Estimates for ideal, clean interfaces

At the estimated r²SCAN+rVV10 level, a Ru₂B₃(10-12) (P6₃/mmc)/Ni₃Si(110) (Pm-3m) junction shows an interface separation energy of 4.76 J m⁻².

According to estimated r²SCAN+rVV10, P6/mmm TaB2(10-11) on Pnnm PtGe2(010) has an interface separation energy of 1.97 J m⁻².

According to estimated r²SCAN+rVV10, an YB₆(110) (Pm-3m)/Gd₂BiO₂(103) (I4/mmm) junction has an interface separation energy of 1.97 J m⁻².

At the estimated r²SCAN+rVV10 level, a W₅Si₃(101) (I4/mcm)/SiO₂(01-11) (P3₂21) junction (remark: this method failed a lab check: work of separation) shows an interface separation energy of 2.1 J m⁻².